# Properties predicted by machine learning (not first-principles results)

When In2NiO4 (space group P2_1/c) (T/K = 300) is calculated with ML-r2SCAN meta-GGA, the isotopically pure κph is 5.5 W/(m·K).
When CrF6Nb (space group R-3) (T/K = 300) is calculated with ML-r²SCAN+U, the isotopically pure κph is 5.4 W/(m·K).
When Ca9Hf7Li22N23Ni (space group R-3) (T/K = 300) is calculated with ML-r2SCAN meta-GGA, the isotopically pure κph is 4.2 W/(m·K).
When K10O9Zn4 (space group P4_2/nmc) (T/K = 300) is calculated with ML-r2SCAN meta-GGA, the isotopically pure κph is 1.18 W/(m·K).
When BiO6Sr2Ta (space group C2) (T/K = 300) is calculated with ML-r2SCAN meta-GGA, the isotopically pure κph is 1.85 W/(m·K).
We ran ML-r2SCAN meta-GGA on Bi12In19IrO48 (space group P-1) and found that its Tr(κL)/3 of the isotopically pure material at 300 K (BTE, r2SCAN functional) is 2.26 W/(m·K).
When Al2Ge2S7 (space group Pmn2_1) (temperature: 300) is calculated with ML-r2SCAN meta-GGA, the Tr(κL)/3 of the isotopically pure material at 300 K (BTE, r2SCAN functional) is 4.4 W/(m·K).
We ran ML-r²SCAN+rVV10 on ZnIn2P4 (space group I-42d) (at 300 K) and found that its isotopically pure κph is 10.2 W/(m·K).
We ran ML-r²SCAN+rVV10 on Ga7KSe12Sm (space group P-1) (T/K = 300) and found that its isotopically pure κph is 0.71 W/(m·K).
When dirubidium manganese tetrachloride (space group Cmce) (T/K = 300) is calculated with ML-r²SCAN+rVV10, the isotopically pure κph is 0.64 W/(m·K).
We ran ML-r²SCAN+rVV10 on Ga2P2SZn (space group Pm) (T/K = 300) and found that its isotopically pure κph is 31.2 W/(m·K).
We ran ML-r2SCAN meta-GGA on ClO3SeY (space group Pnma) (T/K = 300) and found that its isotopically pure κph is 2.09 W/(m·K).
When BaGe2Sb2 (space group P4_2mc) (T/K = 300) is calculated with ML-r2SCAN meta-GGA, the isotopically pure κph is 0.96 W/(m·K).
We ran ML-r2SCAN meta-GGA on K3PaNp2O9 (space group P2/c) (at 300 K) and found that its isotopically pure κph is 2.17 W/(m·K).
When AgBiSb2Ir2Se4 (space group P-1) is calculated with ML-r2SCAN meta-GGA, the Tr(κL)/3 of the isotopically pure material at 300 K (BTE, r2SCAN functional) is 2.70 W/(m·K).
When CaSc2Te4 (space group P2/m) (at 300 K) is calculated with ML-r²SCAN+rVV10, the isotopically pure κph is 4.3 W/(m·K).